Formula	Space group	Method	Estimated energy gap [eV]
Be3Nb2Fe6Mo	Cm, no. 8	ML-DFT-r2SCAN	0.00